* Nb2Zn2Ga2SiO12 (P2_1): ML-r²SCAN shifted to the HSE06 gap maximum theoretical PV efficiency for a 0.5-micrometer-thick absorber (direct absorption only) 0 %
* Mg2Co2P6IrRh (Immm): ML-DFT-r2SCAN plasmonic FOM (−Re ε/Im ε) at 633 nm 0.0
* Tl2Ga2Te3Se (C2): ML-r²SCAN+rVV10 and r²SCAN ω_LO,max 242 cm^-1
* SrTiGe10 (Cm): ML-DFT-r2SCAN imaginary part of the interband dielectric function at 0.75 eV 19
* LiCrMgSnS4 (P2_1): ML-DFT-r2SCAN Young's modulus 47 GPa
* C9H6FAsO3S (P-1): ML-r²SCAN+rVV10 estimated E_g^dir 3.3 eV
* Sr2(Si2O5)(SiO3) (P-1): ML-r²SCAN shifted to the HSE06 gap Abbe coefficient 74
* Ti(AsO4)F (C2/c): ML-DFT-r2SCAN α_h 6
* ZnMnSSe (R3m): ML-r²SCAN+rVV10 and HSE06 largest electromechanical coupling k_t² 0.2 %
* TlInSeO (Cc): ML-r²SCAN and r²SCAN+rVV10 birefringence 0.25
* rhodium monosulfide (RhS) (Fm-3m): ML-r²SCAN+rVV10 imaginary part of the interband dielectric function at 2 eV 19
* Ba24Hf3RuO32 (Pm-3m): ML-DFT-r2SCAN cohesive energy E_c 5.7 eV/atom
* BaCa2In6Ga17 (I4/mmm): ML-DFT-r2SCAN visible light transmittance of a 10 nm film 12 %
* non-crystalline Si0.41Mg0.24La0.23Al0.12O1.402N0.122: ML-r²SCAN+rVV10 (remark: a learned potential made the glass) mean number of nearest neighbours around a cation 5.0
* ScSb3S6 (R3m): ML-r²SCAN+rVV10 and r²SCAN electron effective mass including polaronic renormalisation 0.7 m₀
* BaP2 (P2_1/c): ML-r²SCAN+rVV10 energy offset of the second conduction band from the first 0.2 eV
* hexagonal titanium(0001) deposited on orthorhombic indium niobate (001): ML-r²SCAN+rVV10 interface dipole potential step ΔV 1.2 eV
* RbCaMn4P4 (P4/mmm): ML-DFT-r2SCAN longitudinal wave speed c_L 4.5 km/s
* Sr2GeB2O7 (P-421m), (201) surface, from the bulk band edges: ML-DFT-HSE06 electron affinity (EA) 0.8 eV
* gallium(010)/Ti-ended titanium silicon carbide (0001) interface: ML-r²SCAN+rVV10 (remark: this method failed a lab check) adhesion work (no more than twice the surface energy of the metal) 2.7 J/m^2
* RbPbSbI6 (P312): ML-r²SCAN+rVV10 hole effective mass along the c axis 4 m₀
* ErS3 (P21/m), N on S's site, in the growth that favours it most: ML-r²SCAN+rVV10 with HSE06 band edges (remark: further charges may be stable) formation energy at the VBM for charge state 0 3.0 eV
* La4IrAsSe2 (P2/m): ML-r²SCAN+rVV10 second-order elastic constant C44 37 GPa
* Rh(SeO4)F (C2/c), at 300 K: ML-DFT-r2SCAN volumetric heat capacity at constant volume 2.4 MJ/(m³ K)
* CaFeSbO5 (C2/c): ML-r²SCAN+U vib. free energy (298 K) 41 meV per atom
* Mg2Ti2Sn (I4/mmm): ML-DFT-r2SCAN figure of merit ρ_0λ 26 ×10⁻¹⁶ Ω m²
* LiC2O2 (C2/m), Cl on O's site: ML-DFT-HSE06 (remark: further charges may be stable) (−/0) defect level below the bottom of the conduction band 0.7 eV
* In0.3125Al0.6875As0.5625P0.4375/Si0.3125Ge0.65625Sn0.03125 on a (110) Si0.03125Ge0.96875 substrate: ML-HSE06 + SOC estimated band gap E_g of In0.3125Al0.6875As0.5625P0.4375 1.8 eV
* AgCoBr4 (I-4): ML-DFT-r2SCAN saturation magnetization 0.08 T
* Ba3ZrSb4O15 (Pna2_1): ML-r²SCAN shifted to the HSE06 gap optical constant n at 589 nm 1.9
* Y3Mg2Au2Si4 (Immm): ML-DFT-r2SCAN longitudinal wave speed c_L 5.2 km/s
* Cs2NiAs2 (Cmcm): ML-r²SCAN+rVV10 energy offset of the second conduction band from the first 0.2 eV